Rough figures, taken from calculations and perturbed at random

alpha-quartz SiO$_2$, C-F pair (C$_\text{O}$–F$_\text{i}$); approximate HSE06 hybrid DFT (remark: C_O–F_i(-3) can rearrange into a lower defect; C_O–F_i(-3) may not be converged; C_O–F_i can rearrange into a lower defect); transition level (-/3-) below E$_c$: 1.89 eV